Estimated by a model fitted to DFT

Calculations on hexagonal Ta₂AlC(0001) grown on trigonal CaMg₂Sb₂(0001) with surrogate r²SCAN+rVV10 (remark: this method failed a lab check: work of separation) yield an ideal work of separation (W_sep) of 2.17 J/m2.